A machine-learned model estimated all of the following values to approximate the stated functional; they are not calculations or measurements. Some random noise has been added.

Here the relaxed film-substrate work of separation for silver (111)/rock salt-structured vanadium nitride (001) with sulfur at a coverage of 0.83 ML between film and substrate (remark: this method has passed no lab check, and failed one on pairs that react) is given by estimated r2SCAN+rVV10 as about 1.04 J m⁻².
Estimated r2SCAN+rVV10 impurity-modified work of separation for the palladium (001)/ζ-Fe2N-structured ditungsten carbide (111) interface after the addition of 5.1 atoms/nm² of carbon (remark: this method has passed no lab check, and failed one on pairs that react): 3.3 J m⁻².
For gold (001) on MnP-structured nickel monosilicide (011) with chlorine at an areal density of 8.1 nm^-2 between them (remark: this method has passed no lab check, and failed one on pairs that react), the estimated r2SCAN+rVV10 relaxed work of separation (impurity left on the energetically preferred surface) is 0.3 J m⁻².
This section concerns a layer of potassium (110) on a substrate of Sc-terminated aluminium diboride-structured scandium diboride (0001) with 1.2e15 zirconium atoms per square centimetre sandwiched between them (remark: this method has passed no lab check, and failed one on pairs that react), whose relaxed separation energy per unit area in estimated r2SCAN+rVV10 is 0.85 J m⁻².
Going by estimated r2SCAN+rVV10, the work of separation (relaxed, with the impurity staying on whichever surface gives the lower energy) for the palladium (001)/rutile-structured iridium oxide (110) interface with 8.0e14 atoms/cm² of phosphorus (remark: this method has passed no lab check, and failed one on pairs that react) should be 2.8 J m⁻².
In this work, the relaxed film-substrate work of separation for the calcium (111)/FeB-structured titanium monosilicide (210) stack with 12.4 fluorine atoms per square nanometre between the layers (remark: not checked against measurements) at the estimated DFT-r2SCAN level is 1.2 J m⁻².
